Estimates, from a fitted model

# ML-estimated band gap E_g [eV]; ML-estimated volume per atom [Å³]; ML-estimated Debye temperature Θ_D [K]
Ba3Y2Si2Te10 = 1.24 34.8 169
Y4Ni(SbS5)2 = 1.18 21.7 288
PAgS2O7 = 4.21 13.79 263
Bi0.1Er1.9Mo3O12 = 3.22 15.15 321
Li12SnMo4O19 = 3.70 10.78 475
Cs4PbI3Br3 = 3.51 46.4 100
Ag2WSe4 = 1.64 26.5 136
orthorhombic SrBeSnSe4 (Ama2) = 2.16 26.5 217